Please note that all values here are machine-learned estimates of the indicated method's results, not actual calculations or measurements. Some random noise has been added.

As for the first-neighbour pair formed by a vacant S site and the Al-on-Mo substitution in ML MoS$_2$ (remark: all defects neutral), the defect-pair binding energy with surrogate HSE06 hybrid DFT comes out at 2.40 eV.
Checked the surrogate HSE06 hybrid DFT binding energy (positive if they attract) (between neutral defects) for an O vacancy neighboring a Mn dopant on a Ga site in monoclinic gallium oxide and got -0.41 eV.
For the binding energy (positive if they attract) (between neutral defects) for the chromium-gallium pair (Crᵢ–Ga_Ca) in calcium difluoride (Fm3̄m), the surrogate HSE06 hybrid DFT value is 1.4 eV.
With exchange and correlation described by surrogate r2SCAN+rVV10, the interfacial work of separation (both surfaces relaxed, impurity retained by the one that binds it more strongly) for a layer of In (101) on a substrate of TaN-terminated Ta$_2$N (11$\bar{2}$1) (ε-Fe2N type) with 8.8e14 C atoms per square centimetre sandwiched between them (remark: this method has passed no lab check, and failed one on pairs that react) is 1.1 J/m².
For a system consisting of the Ni interstitial at the buried interface of Cr$_3$Si-covered Si (001) (remark: an idealized interface), the surrogate r2SCAN meta-GGA dopant segregation energy (positive if the dopant prefers the semiconductor interior to every interface site) is -1.90 eV.
Surrogate r2SCAN+rVV10 predicts the work of separation for Li (110) deposited over an amount of N equivalent to 0.75 ML on ZrN (001) (rock salt type) (remark: this method has passed no lab check, and failed one on pairs that react) to be about 2.5 J/m².
The surrogate r2SCAN+rVV10 value of the interfacial work of separation (both surfaces relaxed, impurity retained by the one that binds it more strongly) for the Rh (111)/PtSi (011) (MnP type) interface with 0.21 ML of F (remark: this method has passed no lab check, and failed one on pairs that react) is 2.1 J/m².
We report the surrogate r2SCAN meta-GGA segregation energy (best interface site versus semiconductor bulk, negative values favour pile-up) for N on a host lattice site at the junction of Rh$_2$Sb and Si (001) (remark: an idealized interface) as -1.6 eV.
Next is C on the O site next to Fe on the Zr site in zirconium(IV) silicate (I4_1/amd), where surrogate HSE06 hybrid DFT puts the binding energy (positive if they attract) (between neutral defects) at about 3.5 eV.
